Estimates for ideal, clean interfaces

Within ML-r2SCAN+rVV10, Pt(100) (Fm-3m) covered by RhTe(10-11) (P63/mmc) is found to have an ideal work of separation of 2.75 J/m2.
Within ML-r2SCAN+rVV10, a film of Li(110) on Pd2Si(0001) (Fe2P type) (remark: this method has passed no lab check, and failed one on pairs that react) is found to have an ideal work of separation of 2.31 J/m2.
Y2C(0001) (R-3m) covered by TiB2(10-11) (P6/mmm) was studied in ML-r2SCAN+rVV10, where its ideal work of separation equals 2.83 J/m2.
ZnTiO3(10-14) (R-3) covered by NiSb(10-10) (P63/mmc) was studied in ML-r2SCAN+rVV10 (remark: this method failed a lab check: work of separation), where its ideal work of separation equals 0.47 J/m2.
Within ML-r2SCAN+rVV10, SiO2(100) (I-42d) covered by ZnAl2S4(110) (Fd-3m) is found to have an ideal work of separation of 2.02 J/m2.
Fm-3m NaF(100) on I4/mcm TlInSe2(110) was studied in ML-r2SCAN+rVV10, where its ideal work of separation equals 0.27 J/m2.
a film of CuZn(110) on ZrO2-terminated BaZrO3(001) (cubic perovskite type) was studied in ML-r2SCAN+rVV10 (remark: this method failed a lab check: a work of adhesion's change between two substrates), where its ideal work of separation equals 0.99 J/m2.
Cs2O(0001) (R-3m) covered by LaRh2(111) (Fd-3m) was studied in ML-r2SCAN+rVV10 (remark: this method failed a lab check: work of separation), where its ideal work of separation equals 0.59 J/m2.
Within ML-r2SCAN+rVV10, InSb(110) (F-43m) covered by SnS(100) (Pnma) is found to have an ideal work of separation of 0.27 J/m2.
Within ML-r2SCAN+rVV10, Fm-3m Ir2P(110) on Pm-3m Cu3Au(110) is found to have an ideal work of separation of 3.51 J/m2.
Within ML-r2SCAN+rVV10, I4/mcm TiSb2(110) on R-3m Ti5Al2C3(0001) is found to have an ideal work of separation of 3.15 J/m2.
Within ML-r2SCAN+rVV10, Ta(111) (Im-3m) covered by PtSn2(111) (Fm-3m) is found to have an ideal work of separation of 3.8 J/m2.
a film of Ga(010) on TiB(101) (FeB type) was studied in ML-r2SCAN+rVV10 (remark: this method has passed no lab check, and failed one on pairs that react), where its ideal work of separation equals 2.93 J/m2.
ZrGeO4(112) (I41/a) covered by Na3OCl(110) (Pm-3m) was studied in ML-r2SCAN+rVV10, where its ideal work of separation equals 0.77 J/m2.
HoN(100) (Fm-3m) covered by LuRh2(100) (Fd-3m) was studied in ML-r2SCAN+rVV10 (remark: this method failed a lab check: work of separation), where its ideal work of separation equals 2.22 J/m2.
PbS(110) (Fm-3m) covered by K(110) (Im-3m) was studied in ML-r2SCAN+rVV10 (remark: this method failed a lab check: work of separation), where its ideal work of separation equals 0.78 J/m2.